- ScAuSn [F-43m], Au vacancy: ML-r²SCAN with HSE06 band edges (remark: further charges may be stable) (0/-) CTL above the VBM 0.00 eV
- BaCu2O2 [I41/amd], K on Ba's site: ML-r²SCAN with HSE06 band edges (remark: further charges may be stable) (0/-) CTL above the VBM 0.20 eV
- As4Au6Hg3S12 [R3], mercury vacancy defect (Vac_Hg): ML-r²SCAN with HSE06 band edges (remark: further charges may be stable) (0/-) CTL above the VBM 0.34 eV
- GaGeTe [R-3m], N on Te's site: ML-HSE06 (remark: further charges may be stable) (0/-) CTL above the VBM 0.04 eV
- BiLa3S3 [P213], sulfur vacancy defect (Vac_S): ML-DD-RSH-CAM (remark: further charges may be stable) (0/-) CTL above the VBM 1.18 eV
- ordered Cd0.5Mg0.5AgVO4 [P-3], interstitial hydrogen (H_i): ML-r²SCAN with HSE06 band edges (remark: further charges may be stable) (0/-) CTL above the VBM 3.61 eV
- Al2C2Mg [P-3m1], substitutional boron on the carbon site (B_C): ML-r²SCAN with HSE06 band edges (remark: further charges may be stable) (0/-) CTL above the VBM 0.54 eV
- CrCu2O4Sc [P-3m1], substitutional bismuth on the oxygen site (Bi_O): ML-r²SCAN with HSE06 band edges (remark: further charges may be stable) (0/-) CTL above the VBM 1.69 eV
- SiB3 [Imma], Sb on Si's site: ML-HSE06 (remark: further charges may be stable) (0/-) CTL above the VBM 2.16 eV
- AgCd2GaS4 [I-42m], substitutional indium on the gallium site (In_Ga): ML-r²SCAN with HSE06 band edges (remark: further charges may be stable) (0/-) CTL above the VBM 2.62 eV
- BaZnPO4 [Pnma], N on O's site: ML-r²SCAN with HSE06 band edges (remark: further charges may be stable) (0/-) CTL above the VBM 1.61 eV
- O10Si3SrY2 [P-1], substitutional zirconium on the yttrium site (Zr_Y): ML-HSE06 (remark: further charges may be stable) (0/-) CTL above the VBM 6.44 eV
- SeS2 [P63/mmc], S vacancy: ML-HSE06 (remark: further charges may be stable) (0/-) CTL above the VBM 0.89 eV
- Sc2TeSe2 [Immm], Cu on Sc's site: ML-HSE06 (remark: further charges may be stable) (0/-) CTL above the VBM 0.04 eV
- S2SeZn3 [Cc], substitutional nitrogen on the selenium site (N_Se): ML-HSE06 (remark: further charges may be stable) (0/-) CTL above the VBM 0.11 eV
- O25P6Si5 [R-3], substitutional carbon on the oxygen site (C_O): ML-HSE06 (remark: further charges may be stable) (0/-) CTL above the VBM 4.48 eV